ScPd5Rh2 in I4/mmm
functional: ML-DFT-r2SCAN
imaginary part of the interband dielectric function at 3 eV: 15.1

Ta2SnGe12Ir3Pt3 in P2/m, #10
functional: ML-r2SCAN+rVV10
imaginary part of the interband dielectric function at 3 eV: 19.1

Sr15Sc7MnZn7N9 in Imm2, #44
functional: ML-DFT-r2SCAN
imaginary part of the interband dielectric function at 3 eV: 6.71

Cu3Ag in I4/mmm, #139
functional: ML-DFT-r2SCAN
imaginary part of the interband dielectric function at 3 eV: 6.04

Y4Hf4CSN in C2/m
functional: ML-DFT-r2SCAN
imaginary part of the interband dielectric function at 3 eV: 10.0

Pt6AsAuCa2 in P6/mmm, #191
functional: ML-DFT-r2SCAN
imaginary part of the interband dielectric function at 3 eV: 11.6

LaSc7C2Se4S2 in P2/m, #10
functional: ML-DFT-r2SCAN
imaginary part of the interband dielectric function at 3 eV: 5.84

V5Hf2Mo4 in C2/m, #12
functional: ML-DFT-r2SCAN
imaginary part of the interband dielectric function at 3 eV: 21.0

Li3Sc2Mn5Al5Cu3Ni2 in I4mm, #107
functional: ML-DFT-r2SCAN
imaginary part of the interband dielectric function at 3 eV: 12.3

Sn2AsNbSe4 in Immm, #71
functional: ML-DFT-r2SCAN
imaginary part of the interband dielectric function at 3 eV: 14.2

Y2MgIn6Ni2Au4 in Pmmn
functional: ML-DFT-r2SCAN
imaginary part of the interband dielectric function at 3 eV: 14.3

La3Sn4 in Cmcm
functional: ML-DFT-r2SCAN
imaginary part of the interband dielectric function at 3 eV: 14.5

ZrNiSi in Pnma, #62
functional: ML-DFT-r2SCAN
imaginary part of the interband dielectric function at 3 eV: 14.3

ordered Hf0.6Ti0.4VZn2 in Pm, #6
functional: ML-DFT-r2SCAN
imaginary part of the interband dielectric function at 3 eV: 15.8

VRh6Si4 in P6/mmm, #191
functional: ML-DFT-r2SCAN
imaginary part of the interband dielectric function at 3 eV: 14.3

MnFeNi2B2 in P-42m
functional: ML-DFT-r2SCAN
imaginary part of the interband dielectric function at 3 eV: 14.2

CuCo2Te6 in P-31m, #162
functional: ML-r2SCAN+rVV10
imaginary part of the interband dielectric function at 3 eV: 11.0

Ba2La3Cd25Ag5Ir5 in Amm2
functional: ML-DFT-r2SCAN
imaginary part of the interband dielectric function at 3 eV: 10.8

Ag20Pt2Au3 in I4/m, #87
functional: ML-DFT-r2SCAN
imaginary part of the interband dielectric function at 3 eV: 4.70

Ce3Pt2Si8 in Cmmm, #65
functional: ML-DFT-r2SCAN
imaginary part of the interband dielectric function at 3 eV: 16.6

Ce3Rh in Pm-3m
functional: ML-DFT-r2SCAN
imaginary part of the interband dielectric function at 3 eV: 15.1

Ba2Sc2SiTcGe7 in Fmmm, #69
functional: ML-DFT-r2SCAN
imaginary part of the interband dielectric function at 3 eV: 16.3

PdAlAuZn in F-43m, #216
functional: ML-DFT-r2SCAN
imaginary part of the interband dielectric function at 3 eV: 11.7

Sc2FeZn in Fm-3m, #225
functional: ML-DFT-r2SCAN
imaginary part of the interband dielectric function at 3 eV: 11.7

Ni5PdMg6 in Cmmm, #65
functional: ML-DFT-r2SCAN
imaginary part of the interband dielectric function at 3 eV: 9.4

Ta6CoSe2 in P-62m, #189
functional: ML-DFT-r2SCAN
imaginary part of the interband dielectric function at 3 eV: 18.4

Ca3In5Si2Pd3Pt4 in P4/mmm
functional: ML-DFT-r2SCAN
imaginary part of the interband dielectric function at 3 eV: 7.59

ordered CaAl0.5Ga3.5Ir in Pmn21, #31
functional: ML-DFT-r2SCAN
imaginary part of the interband dielectric function at 3 eV: 16.1

Pd4S in P4/mmm
functional: ML-DFT-r2SCAN
imaginary part of the interband dielectric function at 3 eV: 12.4

YbMgB4 in Pbam, #55
functional: ML-DFT-r2SCAN
imaginary part of the interband dielectric function at 3 eV: 8.4

ScLaPd2In4 in Amm2, #38
functional: ML-DFT-r2SCAN
imaginary part of the interband dielectric function at 3 eV: 13.0

Pt2Zn3Au in P4/mmm, #123
functional: ML-DFT-r2SCAN
imaginary part of the interband dielectric function at 3 eV: 9.6